Surrogate-model predictions

## orthorhombic red lead (100) on top of cubic lithium zinc phosphide (110)
ML-predicted r²SCAN+rVV10 results
work of separation (WoS): 1.47 J/m^2

## cubic NdCd (110) on top of cubic silicon (110)
ML-predicted r²SCAN+rVV10 results
remark: this method failed a lab check: work of separation
work of separation (WoS): 2.58 J/m^2

## cubic ScPt (110) on top of orthorhombic yttrium scandate (001)
ML-predicted r²SCAN+rVV10 results
remark: this method failed a lab check: work of separation
work of separation (WoS): 2.26 J/m^2

## tetragonal Ti5Si4 (101) on top of monoclinic lanthanum vanadate (001)
ML-predicted r²SCAN+rVV10 results
remark: this method failed a lab check: work of separation
work of separation (WoS): 1.34 J/m^2